At the ML-r²SCAN+rVV10 level, CuMgScSe3 [P-6m2] shows an electron effective mass of 0.7 m_0.